These notes report only estimates from a machine-learned model of what the named methods would give, not calculations or measurements. Some random noise has been added.

In this work, the solute segregation energy (energy with the dopant at its preferred interface site less that with it in the semiconductor) for a single N interstitial sitting between the TaPt<sub>2</sub> film and the Si(001) surface (remark: an idealized interface) at the surrogate DFT-r2SCAN level is about -2.07 eV.
Note that the surrogate DFT-HSE06 overall binding energy for the vacancy-dopant cluster ZnSi3V in germanium (Ge) (remark: all defects neutral) is 1.4 eV.
With exchange and correlation described by surrogate DFT-r2SCAN, the interface segregation energy (referenced to the dopant inside the semiconductor, negative if the best interface site attracts it) for a substitutional N atom where a-Ho<sub>2</sub>Si<sub>2</sub>O<sub>7</sub> meets Si(001) (remark: an idealized interface; a learned potential made the glass) is about -1.79 eV.
Surrogate DFT-HSE06 | Nb at a substitutional site neighboring vanadium at a substitutional site in cubic carbon (C) (Fd-3m, no. 227) | binding energy (positive if they attract) (between neutral defects) | 2.3 eV
Checked the surrogate DFT-HSE06 incremental interstitial binding energy for one vanadium atom in an interstitial position attached to a vacancy with four Bi on neighbouring lattice sites in α-Ge (remark: all defects neutral) and got 0.8 eV.
Q: What is the surrogate DFT-r2SCAN interfacial work of separation for Ir(111) on Ti-terminated Mn5Si3-type Ti<sub>5</sub>Si<sub>3</sub>(10-11) with 9.0 atoms of P per square nanometre between them (remark: not checked against measurements)? A: 2.95 J m⁻².
Here the binding energy (positive if they attract) (between neutral defects) for Mo in an interstitial position complexed with a substitutional Bi atom in diamond-cubic germanium (Fd-3m, cubic) is given by surrogate DFT-HSE06 as 0.10 eV.
For reference, the surrogate DFT-HSE06 binding energy (neutral pair from neutral constituents, energy cost of separating the pair) for the F–Hf complex (F$_{\mathrm{i}}$–Hf$_{\mathrm{Si}}$) in silicon-I is about 0.8 eV.
With surrogate DFT-r2SCAN, the film-substrate work of separation (including relaxation, with the impurity remaining on the surface where it is more stable) for the interface between Ag(111) and ruthenium diboride-type OsB<sub>2</sub>(210) containing Ti at a coverage of 0.44 ML (remark: not checked against measurements) is 2.3 J m⁻².
This section concerns Li on Sn's site next to Ti on Sn's site in rutile SnO2 (P42/mnm), whose Eb for neutral defects (> 0 is attractive) in surrogate DFT-HSE06 is about 0.4 eV.
System: the Si$_{N}$-Sc$_{i}$ associate in h-BN (P6$_{3}$/mmc, no. 194); functional: surrogate DFT-HSE06; binding energy of the complex (neutral pair from neutral constituents, energy released on pairing): about 4.1 eV.
Checked the surrogate r2SCAN+rVV10 film-substrate work of separation (including relaxation, with the impurity remaining on the surface where it is more stable) for Ir(001) deposited over 0.56 ML of H on TiO2-terminated cubic perovskite-type BaTiO<sub>3</sub>(001) (remark: this method failed a lab check: a work of adhesion's change between two substrates) and got about 0.7 J m⁻².
For Ni(001) deposited over an amount of N equivalent to 2/3 ML on B-type pentoxide-type Nb<sub>2</sub>O<sub>5</sub>(110) (remark: this method failed a lab check: a work of adhesion's change between two substrates), the surrogate r2SCAN+rVV10 film-substrate work of separation (including relaxation, with the impurity remaining on the surface where it is more stable) is 0.4 J m⁻².
Next is the Re(0001)/zircon-type YVO<sub>4</sub>(100) junction incorporating a sheet density of 4.5e14 O atoms per cm² (remark: not checked against measurements), where surrogate DFT-r2SCAN puts the relaxed work of separation (cost per unit area of detaching the film, with the impurity on the more favourable face) at 0.9 J m⁻².
Method: surrogate DFT-HSE06; property: binding energy (positive if they attract) (between neutral defects); structure: the Cd-Mg pair (CdSi–MgSi) in Si; value: 1.34 eV.
